melt-quenched amorphous Ge-S (49 at.% S, balance Ge) by ML-r2SCAN+D3 (remark: a learned potential made the glass) -> formation energy -0.18 eV/atom
melt-quenched amorphous Te-Si-Sb (31 at.% Si and 5 at.% Sb, balance Te) by ML-r2SCAN+D3 (remark: a learned potential made the glass) -> formation energy 0.01 eV/atom